Machine-learning estimates, not calculations

ML-predicted r2SCAN+rVV10 run on P63/mmc Co(0001) grown on Ibam SiS2(100) (remark: this method failed a lab check: work of separation) finished: work of separation = 1.3 J/m²
ML-predicted r2SCAN+rVV10 run on P31c Si3N4(10-10) grown on P21/c Ca3WO6(010) finished: work of separation = 3.17 J/m²
ML-predicted r2SCAN+rVV10 run on Im-3m V(111) grown on F-43m AlSb(111)B (remark: this method failed a lab check: work of separation) finished: work of separation = 3.42 J/m²
ML-predicted r2SCAN+rVV10 run on P-3m1 SiTe2(01-11) on Fm-3m Li2Se(111) (remark: this method failed a lab check: work of separation) finished: work of separation = 0.22 J/m²
ML-predicted r2SCAN+rVV10 run on R-3m As(0001) grown on P63/mmc TaS2(0001) finished: work of separation = 0.41 J/m²
ML-predicted r2SCAN+rVV10 run on I4/mcm Zr2Si(001) grown on Cmcm V2B3(010) finished: work of separation = 5.32 J/m²
ML-predicted r2SCAN+rVV10 run on P42/mnm RuO2(110) grown on Fm-3m LiF(100) (remark: this method failed a lab check: work of separation) finished: work of separation = 0.66 J/m²
ML-predicted r2SCAN+rVV10 run on P63/mmc Ti(0001) grown on Pm-3m ZrRu(100) finished: work of separation = 5.53 J/m²
ML-predicted r2SCAN+rVV10 run on Pm-3m HoTl(100) grown on P21/m TiS3(001) (remark: this method failed a lab check: work of separation) finished: work of separation = 3.26 J/m²
ML-predicted r2SCAN+rVV10 run on Al(111) on SiO2(001) (α-cristobalite structure) (remark: this method failed a lab check: a work of adhesion's change between two substrates) finished: work of separation = 1.75 J/m²
ML-predicted r2SCAN+rVV10 run on Pm-3m LiTl(110) grown on Fmmm Rb2P3(001) (remark: this method failed a lab check: work of separation) finished: work of separation = 0.28 J/m²
ML-predicted r2SCAN+rVV10 run on Pnma MoGe2(100) grown on C2/m BiSe2(10-1) (remark: this method failed a lab check: work of separation) finished: work of separation = 1.61 J/m²
ML-predicted r2SCAN+rVV10 run on Pa-3 ZnSe2(110) grown on Imma Zn2SnO4(010) [spinel (110)] finished: work of separation = 0.75 J/m²
ML-predicted r2SCAN+rVV10 run on R-3 CaMgC2O6(10-11) grown on P21 Te2O5(001) finished: work of separation = 0.55 J/m²
ML-predicted r2SCAN+rVV10 run on Pm-3m Ni3Si(111) grown on Pm-3m ThRh3(100) finished: work of separation = 4.33 J/m²
ML-predicted r2SCAN+rVV10 run on Cmcm LaRh(010) grown on Pm-3m HfIr3(100) finished: work of separation = 3.99 J/m²
ML-predicted r2SCAN+rVV10 run on Im-3m W(110) grown on I222 Ag2BaSnS4(010) (remark: this method failed a lab check: work of separation) finished: work of separation = 2.36 J/m²
ML-predicted r2SCAN+rVV10 run on Fm-3m HfC(100) grown on Fm-3m Yb(111) finished: work of separation = 2.06 J/m²
ML-predicted r2SCAN+rVV10 run on P4/mmm TaRu(101) grown on Fddd RuAl2(111) (remark: this method failed a lab check: work of separation) finished: work of separation = 3.44 J/m²
ML-predicted r2SCAN+rVV10 run on Fd-3m HfMo2(100) grown on Pm-3n V3Sn(100) finished: work of separation = 4.7 J/m²
ML-predicted r2SCAN+rVV10 run on Sn(100) on Hf-ended SrHfO3(010) (orthorhombic perovskite structure) (remark: this method failed a lab check: a work of adhesion's change between two substrates) finished: work of separation = 0.71 J/m²
ML-predicted r2SCAN+rVV10 run on Pm-3n Nb3Pt(110) on Pnnm PtGe2(110) finished: work of separation = 3.6 J/m²
ML-predicted r2SCAN+rVV10 run on Fd-3m YIr2(100) on I4/m Ti5Te4(110) finished: work of separation = 2.01 J/m²
ML-predicted r2SCAN+rVV10 run on TiAl(101) on LaInO3(100) (orthorhombic perovskite structure) (remark: this method failed a lab check: a work of adhesion's change between two substrates) finished: work of separation = 2.73 J/m²